Estimates from a network trained on simulations for possibly hypothetical materials (not calculations):

ML-r²SCAN predicts that hexagonal SrPdAl4 in P6/mmm, #191 has a spectral width of the indefinite-permittivity range of 0.000 eV.
ML-r²SCAN+rVV10 predicts that orthorhombic In2SnBi in Pmmn, #59 has a spectral width of the indefinite-permittivity range of 0.000 eV.
ML-r²SCAN gives Ag3RuPt2 in Cmmm a spectral width of the indefinite-permittivity range of 0.000 eV.
ML-r²SCAN predicts that hexagonal CaLa2Tl3AgAu2 in P-6m2, #187 has a spectral width of the indefinite-permittivity range of 0.000 eV.
ML-r²SCAN gives Pd4AuGe3 in P4/mmm a spectral width of the indefinite-permittivity range of 0.000 eV.
ML-r²SCAN gives monoclinic Zr48Ga7Ge8As in Pc, #7 a spectral width of the indefinite-permittivity range of 0.000 eV.
ML-r²SCAN+rVV10 gives Ba4Sc4SbP3 in P4/nmm a spectral width of the indefinite-permittivity range of 0.000 eV.
ML-r²SCAN predicts that monoclinic V3W in P2/m, #10 has a spectral width of the indefinite-permittivity range of 0.000 eV.
ML-r²SCAN+rVV10 gives Ag2SiSbTe4 in P2/m a spectral width of the indefinite-permittivity range of 0.000 eV.
ML-r²SCAN predicts that SrMgIr2PdPt10 in Pnma has a spectral width of the indefinite-permittivity range of 0.000 eV.
ML-r²SCAN predicts that orthorhombic Ba4In3Ge in Pmm2, #25 has a spectral width of the indefinite-permittivity range of 0.001 eV.
ML-r²SCAN gives monoclinic ScPd9Zn3 in C2/m, #12 a spectral width of the indefinite-permittivity range of 0.000 eV.
ML-r²SCAN predicts that orthorhombic Y4RhAu3 in Pmm2, #25 has a spectral width of the indefinite-permittivity range of 0.000 eV.
ML-r²SCAN predicts that orthorhombic NdMo3 in Immm, #71 has a spectral width of the indefinite-permittivity range of 0.000 eV.
ML-r²SCAN predicts that orthorhombic Mg3ScZn2 in Cmmm, #65 has a spectral width of the indefinite-permittivity range of 0.000 eV.
ML-r²SCAN gives LaCo4Au8 in I4/mmm a spectral width of the indefinite-permittivity range of 0.000 eV.
ML-r²SCAN gives orthorhombic CaRu2Zn2B in Cmmm, #65 a spectral width of the indefinite-permittivity range of 0.000 eV.
ML-r²SCAN gives rhombohedral Ti2Ge2Y in R-3, #148 a spectral width of the indefinite-permittivity range of 0.000 eV.
ML-r²SCAN gives orthorhombic LaPt3Al2 in Cmcm, #63 a spectral width of the indefinite-permittivity range of 0.000 eV.
ML-r²SCAN predicts that tetragonal Sr2MgCr4Sn3 in I-4m2, #119 has a spectral width of the indefinite-permittivity range of 0.000 eV.
ML-r²SCAN gives hexagonal NbS (niobium monosulfide) in P-6m2, #187 a spectral width of the indefinite-permittivity range of 0.000 eV.
ML-r²SCAN gives tetragonal Mg2Zr2Ti4V in I4/mmm, #139 a spectral width of the indefinite-permittivity range of 0.000 eV.
ML-r²SCAN predicts that orthorhombic Ag4MnNb2 in Cmcm, #63 has a spectral width of the indefinite-permittivity range of 0.000 eV.
ML-r²SCAN gives tetragonal Ca10V9Zn6Cr3Pt4 in P4/mmm, #123 a spectral width of the indefinite-permittivity range of 0.000 eV.